Estimates from a network trained on simulations for known or invented materials:

ML-DFT (r2SCAN) run on Ti8NiPd3 [P4/mmm] finished: bulk modulus = 152 GPa
ML-DFT (r2SCAN) run on Sr16Zn2Ga7Ag14Ir [C2/m] finished: plasma frequency = 2.14 eV
ML-DFT (r2SCAN) run on NbSbO4 [P2_1/c] (remark: without LO-TO splitting) finished: highest zone-center phonon = 867 cm-1
ML-HSE06 + SOC run on In0.75Ga0.25As/Hg0.3125Cd0.6875Se heterostructure, strained to GaAs (110) (remark: this method failed a lab check) finished: electron barrier from the first layer into the second = -0.34 eV
an ML model of a dielectric-dependent hybrid + SOC run on β-Al1.5In0.5O3/β-Al0.5In0.25Ga1.25O3 heterostructure, strained to β-Ga2O3 (001) (remark: this method failed a lab check) finished: hole barrier from the first layer into the second = -0.34 eV
ML-DFT (r2SCAN) run on Ra4Mg4PtHf7O24 [P-3m1] finished: estimated band gap = 3.31 eV
ML-hybrid DFT (HSE06) run on NiZn3O4 [Pm] finished: estimated band gap = 2.04 eV
ML-r2SCAN+rVV10 run on Mg3BeHg3Te3Se4 [C2/c] finished: mean linear thermal expansion at 300 K = 5.8 ppm/K